# Output of a DFT surrogate for known or invented materials (not first-principles results)

At the ML-r2SCAN level, CaPtO3 in P63mc shows an average electron effective mass of 2.40 m0.

According to ML-r2SCAN+rVV10, monoclinic B4O5F2 in C2/m has an average electron effective mass of 0.84 m0.

At the ML-r2SCAN level, monoclinic AgInP2O7 in P2_1/c shows an average electron effective mass of 0.48 m0.

At the ML-r2SCAN+rVV10 level, monoclinic K3InCl6 in P2_1/c shows an average electron effective mass of 0.97 m0.

At the ML-r2SCAN+rVV10 level, K2TeOF4 in C2/c shows an average electron effective mass of 2.37 m0.

According to ML-r2SCAN+rVV10, monoclinic Ag2PbNpS4 in P2/m has an average electron effective mass of 6.7 m0.

At the ML-r2SCAN+rVV10 level, B4H12Cl4N2Cu in Cmce shows an average electron effective mass of 10.0 m0.

According to ML-r2SCAN, orthorhombic InSbTe in Pnma has an average electron effective mass of 0.209 m0.

At the ML-r2SCAN+rVV10 level, trigonal Cs3LaBr6 in P-31c shows an average electron effective mass of 29 m0.

According to ML-r2SCAN+rVV10, tetragonal InAlSnO4 in P4/nmm has an average electron effective mass of 0.49 m0.

According to ML-r2SCAN+U, Eu2MnSi2O7 in I-42d has an average electron effective mass of 0.50 m0.

At the ML-r2SCAN+U level, monoclinic AlCrW2O8 in P2/c shows an average electron effective mass of 4.1 m0.